Neural-network predictions for known or invented materials (not first-principles results)

Formula & Space group & Case & Functional & Remark & Result \\
\hline
HgIrRu$_{3}$Sb$_{9}$Te$_{3}$ & R3 & - & ML-DFT-r2SCAN & - & bulk modulus B$_{0}$ 100 GPa \\
TaTiC$_{2}$ & P$\bar{3}$m1 & neutral Ti vacancy (VTi), titanium chemical potential at its upper limit & ML-DFT-r2SCAN & - & formation enthalpy 5.4 eV \\
RbI & Fm-3m & (110) surface & ML-r2SCAN+rVV10 & - & surface energy per unit area 0.2 J m⁻² \\
aluminum antimonide/Zn$_{0.9375}$Mg$_{0.0625}$Se$_{0.1875}$Te$_{0.8125}$ heterojunction, pseudomorphic on Zn$_{0.5}$Mg$_{0.5}$Te(110) & - & - & ML-HSE06+SOC & this method failed a lab check & CBM of Zn$_{0.9375}$Mg$_{0.0625}$Se$_{0.1875}$Te$_{0.8125}$ relative to AlSb -0.5 eV \\
In$_{0.5}$Al$_{0.1875}$Ga$_{0.3125}$As/AlSb$_{0.625}$As$_{0.375}$ heterojunction, pseudomorphic on InP(001) & - & - & ML-HSE06+SOC & this method failed a lab check & VBM of In$_{0.5}$Al$_{0.1875}$Ga$_{0.3125}$As relative to AlAs$_{0.375}$Sb$_{0.625}$ -0.2 eV \\
amorphous B65Hf26Si9 oxynitride with 50% N & - & - & ML-DFT-r2SCAN & a learned potential made the glass & zero-frequency dielectric constant 9 \\
Ag$_{9}$Hf$_{6}$Ba$_{4}$K$_{3}$Te$_{3}$Se$_{19}$ & P1 & - & ML-r2SCAN+rVV10 & - & m$_{h}$* 0.7 m_e \\
Ta2NiRhBe2 & Cmcm & - & ML-DFT-r2SCAN & - & ΔE$_{f}$ -0.4 eV per atom \\
Ca(111) on CeO2(111) (fluorite structure) & - & - & ML-r2SCAN+rVV10 with HSE06 band edges & - & n-type Schottky barrier 0.7 eV \\
SiO$_{2}$/HfO$_{2}$ (amorphous, oxide dipole layer with Ce/Sc = 75/25) & - & - & ML-DFT-r2SCAN & a learned potential made the glass; this method failed a lab check; the HfO2 is largely crystalline & threshold voltage shift -0.44 V \\
CsNdW2O8 & Pca21 & W on Nd's site & ML-r2SCAN with HSE06 band edges & further charges may be stable; 4f levels left out & (0/-1) defect level above the top of the valence band 4.7 eV \\
tantalum nitride (TaN) & P6$_{3}$/mmc & (10$\bar{1}$0)-oriented surface & an ML model of the study of adsorption in HSE06+D4 (starting from r2SCAN's structures) & - & N* adsorption energy ΔE$_{ads}$ (hybrid DFT, HSE06+D4) -2.1 eV \\
ordered Al$_{0.25}$Ga$_{0.75}$Cu$_{9}$ & C2/m & - & ML-DFT-r2SCAN & - & bulk modulus B$_{0}$ 157 GPa \\
VAgP$_{2}$S$_{7}$ & C2 & - & ML-DFT-r2SCAN & - & modulus of rigidity (G) 13 GPa \\
RbAgMo2N6O22 & P1 & - & ML-DFT-r2SCAN & - & clamped-ion dielectric permittivity ε(∞) 2.8 \\
WYO$_{4}$ & Cmmm & - & ML-r2SCAN+U and HSE06 & - & static dielectric constant κ 35 \\
amorphous AlSiON (36.8 at.% Al, 5.5 at.% Si, 41 at.% O and 16.7 at.% N) & - & - & ML-r2SCAN+rVV10 & a learned potential made the glass & per-atom formation energy -2.6 eV per atom \\
CaCd$_{3}$O$_{4}$ & Cmmm & - & ML-DFT-r2SCAN & - & clamped-ion dielectric permittivity ε(∞) 4.9 \\
Pd$_{4}$NbCa$_{3}$ & P4/mmm & - & ML-DFT-r2SCAN & - & predicted band-gap energy 0.0 eV \\
CaGeN$_{2}$(110) with an AuSn$_{4}$(110) overlayer & - & - & ML-r2SCAN+rVV10 with HSE06 band edges & this method failed a lab check & n-type Schottky barrier 2.2 eV \\
dizirconium silicide/aluminum nitride (0001) interface & - & - & ML-r2SCAN with HSE06 band edges & this method failed a lab check & n-type Schottky barrier 2.5 eV \\
Sn$_{4}$TlS$_{3}$ & P6$_{3}$/mmc & - & ML-DFT-r2SCAN & - & modulus of rigidity (G) 16 GPa \\
CoZnNbSb$_{2}$O$_{9}$ & I$\bar{4}$m2 & neutral Zn vacancy (VZn), zinc chemical potential at its upper limit & ML-DFT-r2SCAN & - & formation enthalpy 2.8 eV \\
BaMn2ZnB4O12 & R-3 & - & ML-r2SCAN+U and HSE06 & - & static dielectric constant κ 11 \\
Sc$_{4}$SiS$_{4}$ & C2/m & - & ML-r2SCAN+rVV10 & - & ΔE$_{f}$ -1.9 eV per atom \\
trichromium silicide/Ga$_{2}$AsSb(001) interface & - & - & ML-DFT-r2SCAN & - & interface energy E$_{int}$ 2.0 J m⁻² \\
HfPtO$_{4}$ & P2/m & - & ML-DFT-PBEsol & - & ΔE$_{f}$ -2.0 eV per atom \\
Y4Ag & I4/mmm & - & ML-DFT-r2SCAN & - & bulk modulus B$_{0}$ 47 GPa \\
Al$_{10}$Os$_{2}$Y & P4/mmm & - & ML-DFT-r2SCAN & - & predicted band-gap energy 0.0 eV \\
BaPbP$_{2}$O$_{8}$ & P$\bar{4}$3m & - & ML-DFT-r2SCAN & - & conduction-band effective mass 0.6 m_e \\
amorphous SiZrON (24.9 at.% Si, 10.2 at.% Zr, 54.5 at.% O and 10.4 at.% N) & - & - & ML-DFT-r2SCAN & a learned potential made the glass & zero-frequency dielectric constant 8 \\
Ca$_{2}$CsCl$_{5}$ & R$\bar{3}$ & - & ML-r2SCAN+rVV10 & - & m$_{h}$* 6 m_e \\